Task: estimate the ML-r2SCAN result for the (131) face of Os-Pd compound Os$_2$Pd (Cmcm).
Answer: work function 5.26 eV